These calculated values have been blurred a little, so none is exact

approximate HSE run on monoclinic HfO2, Al-Sr pair (Al_Hf–Sr_Hf) (remark: the host may rearrange around Al_Hf–Sr_Hf(+1); a lower state of Al_Hf–Sr_Hf(+1) may be missing; the host may rearrange around Sr_Hf(+1)) finished: pair binding energy (Al_Hf^{0} + Sr_Hf^{+1} ⇌ (Al_Hf-Sr_Hf)^{+1}, isolated defects minus complex) = 1.24 eV